monoclinic Sr9Si4O in C2/m | ML-r2SCAN meta-GGA | constant-volume specific heat (Cv, 298 K) 0.363 J/g·K
orthorhombic Ta3Mo15N20 in Pna21 | ML-r2SCAN meta-GGA | constant-volume specific heat (Cv, 298 K) 0.308 J/g·K
monoclinic Cs2IO2Cl4 in C2/m | ML-r2SCAN+rVV10 | constant-volume specific heat (Cv, 298 K) 0.366 J/g·K
K2CdGeS4 in Immm | ML-r2SCAN+rVV10 | constant-volume specific heat (Cv, 298 K) 0.473 J/g·K
SrTiIrO6 in P312 | ML-r2SCAN meta-GGA | constant-volume specific heat (Cv, 298 K) 0.404 J/g·K
orthorhombic Na2CaTaAs3 in Pnma | ML-r2SCAN meta-GGA | constant-volume specific heat (Cv, 298 K) 0.338 J/g·K
monoclinic Cs2NaCo(CN)6 (dicesium sodium hexacyanocobaltate) in C2 | ML-r2SCAN meta-GGA | constant-volume specific heat (Cv, 298 K) 0.582 J/g·K
BeHgSi2As4 in I-42m | ML-r2SCAN meta-GGA | constant-volume specific heat (Cv, 298 K) 0.306 J/g·K